1. orthorhombic Si₂N₂O(110)/tetragonal CaWO₄(001): ML-r2SCAN+rVV10 with HSE06 band edges valence-band edge of Si₂N₂O above that of CaWO₄ 1.85 eV
2. tetragonal InGaSb₂(001) [zincblende (100)]/monoclinic Al₂O₃(100): ML-r2SCAN+rVV10 with HSE06 band edges valence-band edge of InGaSb₂ above that of Al₂O₃ 4.24 eV
3. rhombohedral Ba₂BiSbO₆(01-12)/trigonal Pr₂O₃(01-11): ML-r2SCAN+rVV10 with HSE06 band edges (remark: 4f levels left out) valence-band edge of Ba₂BiSbO₆ above that of Pr₂O₃ 1.36 eV
4. trigonal CaMg₂Sb₂(0001)/hexagonal Si₃N₄(10-10): ML-r2SCAN+rVV10 with HSE06 band edges valence-band edge of CaMg₂Sb₂ above that of Si₃N₄ 2.15 eV
5. trigonal GaPO₄(0001)/rhombohedral Ba₃V₂O₈(0001), fit 2: ML-r2SCAN+rVV10 with HSE06 band edges valence-band edge of GaPO₄ above that of Ba₃V₂O₈ -0.45 eV
6. rhombohedral LaAlO₃(11-20)/rhombohedral Sr₃P₂O₈(01-12): ML-r2SCAN+rVV10 with HSE06 band edges valence-band edge of LaAlO₃ above that of Sr₃P₂O₈ 0.68 eV
7. F-43m InP(111)A on F-43m BeS(111)B, fit 2: ML-r2SCAN+rVV10 with HSE06 band edges valence-band edge of InP above that of BeS 1.29 eV
8. orthorhombic Na₂S₅(110)/rhombohedral NaHoS₂(10-14): ML-r2SCAN+rVV10 with HSE06 band edges (remark: 4f levels left out) valence-band edge of Na₂S₅ above that of NaHoS₂ 0.08 eV